Surrogate-model predictions

P63/mmc Nb4AlC3(0001) on R-3m Sr3V2O8(0001) | estimated r²SCAN+rVV10 (remark: this method failed a lab check: work of separation) | work of separation 0.99 J/m^2
Ag$_{2}$BaSnS$_{4}$ (010)/germanium disulfide (001) stack | estimated r²SCAN+rVV10 | work of separation 0.18 J/m^2
P21/m HfTe3(001) on Pnma ZrPtGe(100) | estimated r²SCAN+rVV10 | work of separation 2.29 J/m^2
Pm-3m Ni3Si(100) on P6/mmm FeSn(20-21) | estimated r²SCAN+rVV10 | work of separation 3.49 J/m^2